Rough figures, taken from calculations and perturbed at random.

Applied to O as an interstitial at the interface of Ge on Si(110) (1.59×10¹⁴ per cm²), approximate DFT-r2SCAN gives the energy relative to the main interface site (as an interstitial, in the interior of Ge) as about 1.56 eV.
For an Y–N defect pair ($\mathrm{Y_{Hf}}$–$\mathrm{N_{O}}$) in baddeleyite-type HfO$_{2}$, approximate DFT-HSE06 gives the transition level above valence band (+4/+3) as about 0.5 eV.
Note that the approximate r2SCAN (VASP, relaxed, spin orbit: False) segregation energy from the bulk for wide sample 6 of the a-Ti$_{0.50}$(Si,Ge)0.50/Si$_{0.5}$Ge$_{0.5}$ interface with the Ge atom at film site 20 replaced by Sb (coordination shell of 7 Ti, 1 Ge and 1 Si) is -0.7 eV.
With the approximate DFT-HSE06 functional, the transition level below conduction band (+1/-1) for the H interstitial ($\mathrm{H_{i}}$) in Si works out to about 0.06 eV.
Q: What is the approximate DFT-HSE06 transition level below conduction band (+6/+4) for La on Zr's site next to N on O's site in HfZrO4 (Pc, an ordered alloy) (remark: the host may rearrange around La_Zr–N_O(+6); La_Zr–N_O(+6) may not be converged; La_Zr–N_O(+4) has rearranged away from the named sites; La_Zr–N_O(+4) may not be converged)? A: about 4.48 eV.
The approximate DFT-HSE06 result for the binding energy (positive if they attract) (F_O(+1) + Si_Zr(0) → F_O–Si_Zr(+1)) of a Si–F defect pair ($\mathrm{Si_{Zr}}$–$\mathrm{F_{O}}$) in m-ZrO$_{2}$ is 0.3 eV.
The approximate DFT-r2SCAN prediction for the lowest energy found relative to the nearest pair (charge 0, 4.52 Å apart) of a Zn–S defect pair ($\mathrm{Zn_{Si}}$–$\mathrm{S_{Si}}$) in Si is about 1.37 eV.
The predicted lowest energy found relative to the nearest pair (charge 0, 4.52 Å apart) for a F–Al defect pair ($\mathrm{F_{O}}$–$\mathrm{Al_{Ti}}$) in rutile (TiO$_{2}$) (remark: sensitive to the host's soft mode), using approximate DFT-r2SCAN, is 0.2 eV.
For B migration by the interstitial mechanism in C (Fd-3m, diamond-cubic, charge +1), the migration barrier (in all three dimensions) at the approximate DFT-r2SCAN level of theory is 0.75 eV.
In the case of the GaN/amorphous Sm$_{0.8}$Nb$_{0.2}$O$_{1.7}$ interface (remark: a learned potential made the glass; this method failed a lab check: barrier for electrons; 4f levels left out), the electron barrier from approximate r2SCAN with hybrid band edges is 1.1 eV.
Evaluating the vacancy formation energy for the Nb–vacancy pair moving on the Pt sublattice in Pt (remark: The lowest form has the vacancy as far from the guest as the definition allows, so they may repel, and be kept together only by the definition) with approximate DFT-r2SCAN gives 0.67 eV.
The approximate DFT-HSE06 number for the segregation energy (from the interior of Ge) of magnesium replacing germanium or silicon at the interface between the Ge layer and the Si$_{0.25}$Ge$_{0.75}$(001) substrate (1.59×10¹⁴ cm⁻²) (remark: the alloy is an ordered stand-in) is about 0.01 eV.
Next is $\mathrm{Zr_{i}}$ diffusion in ZnSe (charge state +1, unpaired electrons: 3) (remark: The search reached its limit of time before it had tried every likely hop, so a lower path is likelier than usual; If the spin changes on the way, to 1 unpaired electrons, the barrier in r2SCAN could be as low as 0.78 eV), where approximate DFT-HSE06 puts the migration barrier (in all three dimensions) at about 1.69 eV.
Question: For Si$_{0.75}$Ge$_{0.25}$ on (110) Si with As substitution for either Ge or Si at the interface (1.19×10¹⁴ cm⁻²) (remark: the alloy is an ordered stand-in), what is the energy relative to the main interface site (in place of Si, in the interior of Si) in approximate DFT-r2SCAN? Answer: 0.0 eV.
